A fitted model's guesses

With ML-DFT (r2SCAN), we obtain for amorphous Fe64Nb21Si15 (remark: a learned potential made the glass; the modulus is about 15% above a fully relaxed glass's) a Young's modulus of 153 GPa.

Calculations on amorphous Hf78Cu13Si9 oxide with ML-r2SCAN+rVV10 (remark: a learned potential made the glass) yield a Young's modulus of 135 GPa.

With ML-r2SCAN+rVV10, we obtain for amorphous Sb42Ti39Si19 oxide (remark: a learned potential made the glass) a Young's modulus of 81 GPa.

With ML-r2SCAN+rVV10, we obtain for a-Hf$_{27}$Zn$_{9.5}$O$_{63.5}$ (remark: a learned potential made the glass) a Young's modulus of 137 GPa.

Calculations on indium-germanium metallic glass (67 at.% In and 33 at.% Ge) with ML-r2SCAN+rVV10 (remark: a learned potential made the glass) yield a Young's modulus of 45.1 GPa.

With ML-r2SCAN+rVV10, we obtain for a-In$_{18.6}$Ga$_{13.5}$Zr$_{6.6}$O$_{61.3}$ (remark: a learned potential made the glass) a Young's modulus of 114 GPa.

Calculations on a-Al$_{25.4}$B$_{9}$Si$_{4.7}$O$_{60.9}$ with ML-r2SCAN+rVV10 (remark: a learned potential made the glass) yield a Young's modulus of 114 GPa.

With ML-r2SCAN+rVV10, we obtain for a-Si$_{23.9}$Al$_{6.8}$B$_{2.9}$Ba$_{2.1}$O$_{64.3}$ (remark: a learned potential made the glass) a Young's modulus of 62 GPa.

Calculations on amorphous Fe26Co58Ta16 with ML-DFT (r2SCAN) (remark: a learned potential made the glass; the modulus is about 15% above a fully relaxed glass's) yield a Young's modulus of 166 GPa.

With ML-DFT (r2SCAN), we obtain for nickel-silicon-boron metallic glass (73 at.% Ni, 22 at.% Si and 5 at.% B) (remark: a learned potential made the glass; the modulus is about 15% above a fully relaxed glass's) a Young's modulus of 130 GPa.

With ML-r2SCAN+rVV10, we obtain for a-In$_{25.6}$Sr$_{8.7}$Sn$_{5.4}$K$_{1.7}$O$_{58.7}$ (remark: a learned potential made the glass) a Young's modulus of 88 GPa.

With ML-r2SCAN+rVV10, we obtain for a-(Si$_{0.78}$Ti$_{0.22}$)O$_{2}$ (remark: a learned potential made the glass) a Young's modulus of 62 GPa.

Calculations on a-Hf$_{21}$Si$_{7.2}$Al$_{6.2}$O$_{65.6}$ with ML-r2SCAN+rVV10 (remark: a learned potential made the glass) yield a Young's modulus of 129 GPa.

With ML-r2SCAN+rVV10, we obtain for a-Ta$_{21.1}$Ge$_{5.6}$Nb$_{2.6}$O$_{70.6}$ (remark: a learned potential made the glass) a Young's modulus of 84 GPa.

Calculations on amorphous germanium-antimony-tellurium-selenium (44 at.% Ge, 18 at.% Sb, 19 at.% Te and 19 at.% Se) with ML-r2SCAN+rVV10 (remark: a learned potential made the glass) yield a Young's modulus of 33.6 GPa.

With ML-r2SCAN+rVV10, we obtain for amorphous Co46Si35Na19 oxide (remark: a learned potential made the glass) a Young's modulus of 63 GPa.

Calculations on a-Ga$_{14.3}$Ge$_{12.1}$Zr$_{9.3}$O$_{64.3}$ with ML-r2SCAN+rVV10 (remark: a learned potential made the glass) yield a Young's modulus of 99 GPa.

Calculations on amorphous phosphorus-selenium (22 at.% P and 78 at.% Se) with ML-r2SCAN+rVV10 (remark: a learned potential made the glass) yield a Young's modulus of 13.4 GPa.

Calculations on a-In$_{16.9}$Te$_{11.5}$Ga$_{6.2}$Zn$_{3.8}$O$_{61.5}$ with ML-r2SCAN+rVV10 (remark: a learned potential made the glass) yield a Young's modulus of 79 GPa.

Calculations on amorphous Si77Y23 oxynitride with 49% N with ML-r2SCAN+rVV10 (remark: a learned potential made the glass) yield a Young's modulus of 141 GPa.

With ML-r2SCAN+rVV10, we obtain for amorphous germanium-arsenic-tellurium-selenium (8 at.% Ge, 4 at.% As, 35 at.% Te and 53 at.% Se) (remark: a learned potential made the glass) a Young's modulus of 15.8 GPa.

Calculations on a-C:H (47 at.% H, 2.050 g/cm3) with ML-r2SCAN+rVV10 (remark: a learned potential made the glass) yield a Young's modulus of 192 GPa.

With ML-DFT (r2SCAN), we obtain for iron-nickel-phosphorus metallic glass (56 at.% Fe, 22 at.% Ni and 22 at.% P) (remark: a learned potential made the glass; the modulus is about 15% above a fully relaxed glass's) a Young's modulus of 140 GPa.

With ML-DFT (r2SCAN), we obtain for amorphous silicon-phosphorus (15 at.% Si and 85 at.% P) (remark: a learned potential made the glass; the modulus is about 15% above a fully relaxed glass's) a Young's modulus of 42.6 GPa.

With ML-r2SCAN+rVV10, we obtain for a-Si$_{24.4}$Al$_{9.6}$Mg$_{1.4}$O$_{64.6}$ (remark: a learned potential made the glass) a Young's modulus of 77 GPa.

Calculations on a-B$_{24.1}$Zn$_{8.4}$Si$_{7.6}$O$_{59.8}$ with ML-r2SCAN+rVV10 (remark: a learned potential made the glass) yield a Young's modulus of 43.7 GPa.

With ML-r2SCAN+rVV10, we obtain for a-Ta$_{17.4}$Hf$_{13.1}$O$_{69.6}$ (remark: a learned potential made the glass) a Young's modulus of 112 GPa.

With ML-r2SCAN+rVV10, we obtain for amorphous Zr63Hf24Si13 oxide (remark: a learned potential made the glass) a Young's modulus of 131 GPa.

With ML-r2SCAN+rVV10, we obtain for amorphous tungsten-tantalum-nitrogen (59 at.% W, 22 at.% Ta and 19 at.% N, 2.227 g/cm3) (remark: a learned potential made the glass) a Young's modulus of 248 GPa.

Calculations on a-In$_{25.9}$Hf$_{9.7}$Zn$_{3.1}$O$_{61.3}$ with ML-r2SCAN+rVV10 (remark: a learned potential made the glass) yield a Young's modulus of 114 GPa.

With ML-r2SCAN+rVV10, we obtain for amorphous germanium-antimony-tellurium-selenium (19 at.% Ge, 21 at.% Sb, 36 at.% Te and 24 at.% Se) (remark: a learned potential made the glass) a Young's modulus of 21.3 GPa.

With ML-r2SCAN+rVV10, we obtain for a-Si$_{0.509}$N$_{0.491}$:H (47 at.% H, 2.305 g/cm3) (remark: a learned potential made the glass) a Young's modulus of 107 GPa.